Surrogate-model predictions

crystal; theory; remark; work of separation W_sep [J/m2]
CrB₄(100)/orthorhombic perovskite BaTiO₃(010) interface; surrogate r2SCAN+rVV10; this method failed a lab check: work of separation; 2.4
Tm(10-10)/MgAl₂O₄(100) interface; surrogate r2SCAN+rVV10; this method failed a lab check: work of separation; 3.11
TiAl₃(101)/Cu₂SnTe₃(121) interface; surrogate r2SCAN+rVV10; -; 2.19
W₅Si₃(101)/IrF₃(01-12) interface; surrogate r2SCAN+rVV10; this method failed a lab check: work of separation; 3.05
TaSi₂(10-11)/MnSb(10-11) interface; surrogate r2SCAN+rVV10; -; 2.45
Pt(111)/TaN-terminated ε-TaN-structured TaN(0001); surrogate r2SCAN+rVV10; this method has passed no lab check, and failed one on pairs that react; 2.58
Zr₅Te₄(110)/TiSe(10-10) interface; surrogate r2SCAN+rVV10; -; 0.6
MoSi₂(110)/TbMg(110) interface; surrogate r2SCAN+rVV10; -; 2.78
MgAg(100)/BaI₂(100) interface; surrogate r2SCAN+rVV10; this method failed a lab check: work of separation; 0.37
Pm-3m BaMoO3(111) on Fd-3m CoAl2O4(111); surrogate r2SCAN+rVV10; this method failed a lab check: work of separation; 2.13
YZn(110)/Cu₃Al(100) interface; surrogate r2SCAN+rVV10; -; 2.73
Nb₃S₄(11-20)/Cu(111) interface; surrogate r2SCAN+rVV10; -; 1.31
TaB₂(10-11)/RaF₂(111) interface; surrogate r2SCAN+rVV10; this method failed a lab check: work of separation; 1.08
PdCoO₂(01-12)/PrPt₂(111) interface; surrogate r2SCAN+rVV10; -; 3.05
P6/mmm ScB2(10-11) on Cmcm Pd3S(001); surrogate r2SCAN+rVV10; -; 3.31
V₂AlC(0001)/PdGe(011) interface; surrogate r2SCAN+rVV10; -; 3.39
Ho(10-10)/Pt₂Si(112) interface; surrogate r2SCAN+rVV10; -; 4
Y(0001) on Ni2B(112) (CuAl2 structure); surrogate r2SCAN+rVV10; this method has passed no lab check, and failed one on pairs that react; 4.05
Ccce AuSn4(001) on P63/mmc C(0001); surrogate r2SCAN+rVV10; -; 0.34
HoTl(111)/YMg(110) interface; surrogate r2SCAN+rVV10; -; 1.87
PtF₄(010)/rhombohedral LaAlO₃(0001) interface; surrogate r2SCAN+rVV10; -; 1.16
Pt(001) on Ta2C(0001) (anti-CdI2 structure); surrogate r2SCAN+rVV10; this method has passed no lab check, and failed one on pairs that react; 6.9
SmRh(111)/MoSi₂(101) interface; surrogate r2SCAN+rVV10; -; 3.76
PrPt₂(100)/TiN(100) interface; surrogate r2SCAN+rVV10; -; 1.8
TaN(10-10) [P-6m2]/MoGe₂(001) interface; surrogate r2SCAN+rVV10; -; 2.5
Nb₅B₆(010)/TiB₂(10-11) interface; surrogate r2SCAN+rVV10; -; 4.25
monoclinic MoTe₂(001)/NbTe₄(111) interface; surrogate r2SCAN+rVV10; -; 0.24
Li(110)/NiSi(011); surrogate r2SCAN+rVV10; this method has passed no lab check, and failed one on pairs that react; 2.6
Cu₃Ge(001)/Ta₂GaC(0001) interface; surrogate r2SCAN+rVV10; -; 4.11
YGe₃(010)/Ca₄As₂O(001) interface; surrogate r2SCAN+rVV10; this method failed a lab check: work of separation; 0.94
Ag₂F(10-10)/GaAs(100) interface; surrogate r2SCAN+rVV10; this method failed a lab check: work of separation; 1.8
AlTi₄N₃(0001)/Mo₂N(100) interface; surrogate r2SCAN+rVV10; -; 4.81